Machine-learning estimates, not calculations

| crystal | theory | remark | ideal work of separation [J m-2] |
|---|---|---|---|
| MoN(11$\bar{2}$0) (P6$_{3}$mc)/V$_{2}$AlC(0001) (P6$_{3}$/mmc) junction | surrogate r2SCAN+rVV10 | - | 5.16 |
| Al(110) (Fm$\bar{3}$m)/SnS(100) (Pnma) junction | surrogate r2SCAN+rVV10 | this method failed a lab check: work of separation | 0.67 |
| Sr$_{3}$SiO(001) (Pnma)/SrZrO$_{3}$(110) (Pm$\bar{3}$m) junction | surrogate r2SCAN+rVV10 | - | 0.74 |
| Immm Na2PtO2(011) on Pmn21 Cu2CdGeS4(110) | surrogate r2SCAN+rVV10 | - | 0.64 |
| TiAl(101) (P4/mmm)/PrB$_{6}$(111) (Pm$\bar{3}$m) junction | surrogate r2SCAN+rVV10 | - | 3.37 |
| Fm-3m Pd(100) on I4/mmm Cs2HgO2(101) | surrogate r2SCAN+rVV10 | this method failed a lab check: work of separation | 0.92 |
| TiS$_{2}$(0001) (P$\bar{3}$m1)/RbErO$_{2}$(0001) (R$\bar{3}$m) junction | surrogate r2SCAN+rVV10 | - | 0.47 |
| Hf$_{2}$S(0001) (P6$_{3}$/mmc)/Bi$_{2}$O$_{2}$Se(101) (I4/mmm) junction | surrogate r2SCAN+rVV10 | this method failed a lab check: work of separation | 3.92 |
| Lu$_{2}$Sn$_{2}$O$_{7}$(110) (Fd$\bar{3}$m)/Sr$_{2}$SnS$_{4}$(010) (Ama2) junction | surrogate r2SCAN+rVV10 | - | 0.82 |
| Ni$_{3}$Ge(110) (Pm$\bar{3}$m)/Sr$_{2}$Ge(100) (Pnma) junction | surrogate r2SCAN+rVV10 | this method failed a lab check: work of separation | 2.17 |
| Co(0001) on ZrSi(111) (FeB structure) | surrogate r2SCAN+rVV10 | this method has passed no lab check, and failed one on pairs that react | 3.51 |
| Pm-3m Ti3AlN(110) on P42/nmc HfO2(100) | surrogate r2SCAN+rVV10 | this method failed a lab check: work of separation | 2.65 |
| Mo$_{2}$N(001) (I4$_{1}$/amd)/CuInTe$_{2}$(110) (I$\bar{4}$2d) junction | surrogate r2SCAN+rVV10 | this method failed a lab check: work of separation | 1.76 |
| HfB$_{2}$(0001) (P6/mmm)/Y$_{5}$Ge$_{3}$(0001) (P6$_{3}$/mcm) junction | surrogate r2SCAN+rVV10 | - | 3.4 |
| In(101) (I4/mmm)/Nb$_{4}$N$_{5}$(100) (I4/m) junction | surrogate r2SCAN+rVV10 | - | 1.36 |
| CuAl$_{2}$(110) (I4/mcm)/MnPt(101) (P4/mmm) junction | surrogate r2SCAN+rVV10 | - | 3.28 |